## SrAuPd2Zn2 (P4/m, #83)
ML-r2SCAN meta-GGA results
interband ε2 (0.5 eV): 60

## Zr5AuRu4 (P4/mmm, #123)
ML-r2SCAN meta-GGA results
interband ε2 (0.5 eV): 61

## Sc2PdSi (Fm-3m, #225)
ML-r2SCAN meta-GGA results
interband ε2 (0.5 eV): 52

## Ni2RhGe (P6_3/mmc, #194)
ML-r2SCAN meta-GGA results
interband ε2 (0.5 eV): 63

## EuIn4P3 (P4/mmm, #123)
ML-r2SCAN meta-GGA results
interband ε2 (0.5 eV): 21

## Zr6Ru5Ir (Immm)
ML-r2SCAN meta-GGA results
interband ε2 (0.5 eV): 57

## Hf2Rh3In (P-3m1)
ML-r2SCAN meta-GGA results
interband ε2 (0.5 eV): 62

## Ta5Ru6Al (Immm, #71)
ML-r2SCAN meta-GGA results
interband ε2 (0.5 eV): 63

## Ca5Mg6Zn2Cu2Ag6 (C2/m)
ML-r2SCAN meta-GGA results
interband ε2 (0.5 eV): 121

## GdZnAl (P63/mmc)
ML-r2SCAN meta-GGA results
interband ε2 (0.5 eV): 30

## YTm3AlGa2 (Pmmm, #47)
ML-r2SCAN meta-GGA results
interband ε2 (0.5 eV): 45

## Sc5Sb4Au (I4_1/amd, #141)
ML-r2SCAN meta-GGA results
interband ε2 (0.5 eV): 29

## La3Sc2 (Cmcm, #63)
ML-r2SCAN meta-GGA results
interband ε2 (0.5 eV): 85

## LaPd5Zn6 (Cmmm, #65)
ML-r2SCAN meta-GGA results
interband ε2 (0.5 eV): 100

## Ba6Al5In3Cu14Pt6Au4 (P-4m2, #115)
ML-r2SCAN meta-GGA results
interband ε2 (0.5 eV): 83

## Ti9PdZn2 (P4/mmm, #123)
ML-r2SCAN meta-GGA results
interband ε2 (0.5 eV): 89

## La2PdRh5 (Cmcm, #63)
ML-r2SCAN meta-GGA results
interband ε2 (0.5 eV): 85

## Ca2Ti8Zn3Fe4 (P4/mmm, #123)
ML-r2SCAN meta-GGA results
interband ε2 (0.5 eV): 55

## Mg6Al3In4CuPd18 (P3m1, #156)
ML-r2SCAN meta-GGA results
interband ε2 (0.5 eV): 97

## FeCoIn2 (I4/mmm)
ML-r2SCAN meta-GGA results
interband ε2 (0.5 eV): 37

## Sr3CoCu3Pd (P3m1)
ML-r2SCAN meta-GGA results
interband ε2 (0.5 eV): 57

## LaCu14Sb7Rh10 (I4/mmm)
ML-r2SCAN meta-GGA results
interband ε2 (0.5 eV): 64

## ScHfPt2Cu2Pd2 (Fmm2, #42)
ML-r2SCAN meta-GGA results
interband ε2 (0.5 eV): 35

## Mg3Sb4 (I4/mmm)
ML-r2SCAN meta-GGA results
interband ε2 (0.5 eV): 65